Estimates, from a fitted model

Table. ML-estimated compressional wave velocity [km·s⁻¹].
GaPr25O39 is 5.3
LuNi0.89Co0.11Sb is 4.5
F2 is 2.5
Ni0.93Co0.07LuSb is 4.5
DyFe2Br9 is 2.4
Cr2.04Se2.99S0.01 is 4.3
Rb3Tb2YbTe6 is 2.9
Cr2O is 6.9